These calculated values have been blurred a little, so none is exact

{"compound": "wurtzite AlN", "space_group": "P63mc", "system": "V_Al vacancy beside a Zr atom occupying an Al site", "method": "approximate HSE06", "remark": "v_Al can rearrange into a lower defect", "binding energy (positive if they attract) (Zr_Al(+1) + v_Al(-3) → Zr_Al–v_Al(-2)) [eV]": 2.16}
{"compound": "polar orthorhombic HfO2", "system": "Zr on Hf's site next to a vacancy of Hf", "method": "approximate HSE06", "remark": "Zr_Hf–v_Hf(-4) may not be converged; Zr_Hf–v_Hf can rearrange into a lower defect", "energy of the -2/-4 transition below the conduction band bottom [eV]": 4.26}
{"compound": "4H-SiC", "system": "C monovacancy next to a single P atom replacing C", "method": "approximate HSE06", "(+3/+2) level measured from the valence band maximum [eV]": 1.28}
{"compound": "θ-Al2O3", "system": "interstitial In atom [+3]", "method": "approximate HSE06", "remark": "The r2SCAN search in the smaller supercell gave a path whose top lies 0.5 eV above this path's highest saddle in that same cell; In r2SCAN a form with the displaced host atom further from the guest, or the host further rearranged, lies up to 0.5 eV below the lowest compact form; The r2SCAN search in 100 sites also met a path whose top is at only about 0.8 eV", "migration barrier (along [0 1 0]) [eV]": 1.18}
{"compound": "α-quartz SiO2", "system": "substitutional Ge on the Si site adjacent to substitutional P on the Si site", "method": "approximate HSE06", "binding energy (positive if they attract) (Ge_Si(0) + P_Si(+1) → Ge_Si–P_Si(+1)) [eV]": 0.12}